Surrogate-model predictions

| crystal | method | work of separation [J/m²] |
|---|---|---|
| CaTi2O4(021) on Tl(0001) | estimated r2SCAN+rVV10 | 1.65 |
| TiPtSn(110) on MgGeAs2(100) | estimated r2SCAN+rVV10 | 1.68 |